amorphous SiO2/HfO2 stack with a layer of gallium oxide at a cation areal density of 10.9×10¹⁴ cm⁻²; ML-r2SCAN (remark: a learned potential made the glass; this method failed a lab check; the HfO2 is largely crystalline); threshold voltage shift: 0.134 V
amorphous SiO2/HfO2 with an oxide layer of 50% V and 50% W; ML-r2SCAN (remark: a learned potential made the glass; this method failed a lab check; the HfO2 is largely crystalline); threshold voltage shift: -0.216 V
amorphous SiO2/HfO2 with an oxide layer of 75% Ho and 25% Ga; ML-r2SCAN (remark: a learned potential made the glass; this method failed a lab check; the HfO2 is largely crystalline); threshold voltage shift: -0.265 V
a-SiO2/a-HfO2 (oxide layer: 75% Ac + 25% Ba); ML-r2SCAN (remark: a learned potential made the glass; this method failed a lab check; the HfO2 is largely crystalline); threshold voltage shift: -0.826 V
a-SiO2/a-HfO2 (oxide layer: 75% Li + 25% Sc); ML-r2SCAN (remark: a learned potential made the glass; this method failed a lab check; the HfO2 is largely crystalline); threshold voltage shift: -0.715 V
a-SiO2/a-HfO2 (oxide layer: 75% Al + 25% C); ML-r2SCAN (remark: a learned potential made the glass; this method failed a lab check; the HfO2 is largely crystalline); threshold voltage shift: 0.085 V
amorphous SiO2/HfO2 with an oxide layer of 50% Cs and 50% P; ML-r2SCAN (remark: a learned potential made the glass; this method failed a lab check; the HfO2 is largely crystalline); threshold voltage shift: -1.283 V
a-SiO2/a-HfO2 (oxide layer: 75% Be + 25% Ac); ML-r2SCAN (remark: a learned potential made the glass; this method failed a lab check; the HfO2 is largely crystalline); threshold voltage shift: -0.164 V
amorphous SiO2/HfO2 with an oxide layer of 50% Al and 50% Ta; ML-r2SCAN (remark: a learned potential made the glass; this method failed a lab check; the HfO2 is largely crystalline); threshold voltage shift: 0.065 V
a-SiO2/a-HfO2 (oxide layer: 75% W + 25% Ge); ML-r2SCAN (remark: a learned potential made the glass; this method failed a lab check; the HfO2 is largely crystalline); threshold voltage shift: -0.193 V
amorphous SiO2/HfO2 with an oxide layer of 75% C and 25% Nb; ML-r2SCAN (remark: a learned potential made the glass; this method failed a lab check; the HfO2 is largely crystalline); threshold voltage shift: -0.431 V
amorphous SiO2/HfO2 with an oxide layer of 75% Nb and 25% Pa; ML-r2SCAN (remark: a learned potential made the glass; this method failed a lab check; the HfO2 is largely crystalline); threshold voltage shift: -0.216 V
amorphous SiO2/HfO2 stack with a layer of phosphorus oxide at a cation areal density of 3.6×10¹⁴ cm⁻²; ML-r2SCAN (remark: a learned potential made the glass; this method failed a lab check; the HfO2 is largely crystalline); threshold voltage shift: -0.478 V
a-SiO2/a-HfO2 (oxide layer: 75% Ti + 25% La); ML-r2SCAN (remark: a learned potential made the glass; this method failed a lab check; the HfO2 is largely crystalline); threshold voltage shift: -0.219 V
a-SiO2/a-HfO2 (oxide layer: 75% Ge + 25% Ga); ML-r2SCAN (remark: a learned potential made the glass; this method failed a lab check; the HfO2 is largely crystalline); threshold voltage shift: -0.006 V
amorphous SiO2/HfO2 with an oxide layer of 50% La and 50% Na, at 10.9×10¹⁴ cations/cm²; ML-r2SCAN (remark: a learned potential made the glass; this method failed a lab check; the HfO2 is largely crystalline); threshold voltage shift: -1.200 V
amorphous SiO2/HfO2 with an oxide layer of 50% Dy and 50% Sn; ML-r2SCAN (remark: a learned potential made the glass; this method failed a lab check; the HfO2 is largely crystalline); threshold voltage shift: -0.201 V
a-SiO2/a-HfO2 (oxide layer: 75% Be + 25% Y); ML-r2SCAN (remark: a learned potential made the glass; this method failed a lab check; the HfO2 is largely crystalline); threshold voltage shift: -0.070 V
a-SiO2/a-HfO2 (oxide layer: 50% Ag + 50% W); ML-r2SCAN (remark: a learned potential made the glass; this method failed a lab check; the HfO2 is largely crystalline); threshold voltage shift: -0.679 V
a-SiO2/a-HfO2 (oxide layer: 50% Ga + 50% Ba); ML-r2SCAN (remark: a learned potential made the glass; this method failed a lab check; the HfO2 is largely crystalline); threshold voltage shift: -0.750 V
amorphous SiO2/HfO2 with an oxide layer of 50% Ca and 50% Pr; ML-r2SCAN (remark: a learned potential made the glass; this method failed a lab check; the HfO2 is largely crystalline); threshold voltage shift: -0.777 V
amorphous SiO2/HfO2 stack with an oxide layer whose cations are 50% beryllium and 50% lutetium at a combined areal density of 10.9×10¹⁴ cm⁻²; ML-r2SCAN (remark: a learned potential made the glass; this method failed a lab check; the HfO2 is largely crystalline); threshold voltage shift: -0.130 V
a-SiO2/a-HfO2 (oxide layer: 75% W + 25% Ti); ML-r2SCAN (remark: a learned potential made the glass; this method failed a lab check; the HfO2 is largely crystalline); threshold voltage shift: -0.191 V
a-SiO2/a-HfO2 (oxide layer: 50% Ta + 50% V); ML-r2SCAN (remark: a learned potential made the glass; this method failed a lab check; the HfO2 is largely crystalline); threshold voltage shift: -0.288 V
amorphous SiO2/HfO2 with an oxide layer of 75% Zr and 25% Gd; ML-r2SCAN (remark: a learned potential made the glass; this method failed a lab check; the HfO2 is largely crystalline); threshold voltage shift: -0.167 V
a-SiO2/a-HfO2 (oxide layer: 50% La + 50% Pm); ML-r2SCAN (remark: a learned potential made the glass; this method failed a lab check; the HfO2 is largely crystalline); threshold voltage shift: -0.608 V
a-SiO2/a-HfO2 (oxide layer: 50% Al + 50% Tm); ML-r2SCAN (remark: a learned potential made the glass; this method failed a lab check; the HfO2 is largely crystalline); threshold voltage shift: -0.090 V
amorphous SiO2/HfO2 with an oxide layer of 75% Ag and 25% Ti; ML-r2SCAN (remark: a learned potential made the glass; this method failed a lab check; the HfO2 is largely crystalline); threshold voltage shift: -0.859 V
a-SiO2/a-HfO2 (oxide layer: 75% Sr + 25% Ac); ML-r2SCAN (remark: a learned potential made the glass; this method failed a lab check; the HfO2 is largely crystalline); threshold voltage shift: -1.047 V
amorphous SiO2/HfO2 with an oxide layer of 75% Ce and 25% Rb; ML-r2SCAN (remark: a learned potential made the glass; this method failed a lab check; the HfO2 is largely crystalline); threshold voltage shift: -0.738 V
a-SiO2/a-HfO2 (oxide layer: 75% C + 25% Tl); ML-r2SCAN (remark: a learned potential made the glass; this method failed a lab check; the HfO2 is largely crystalline); threshold voltage shift: -0.960 V
a-SiO2/a-HfO2 (oxide layer: 75% Th + 25% Tl); ML-r2SCAN (remark: a learned potential made the glass; this method failed a lab check; the HfO2 is largely crystalline); threshold voltage shift: -0.561 V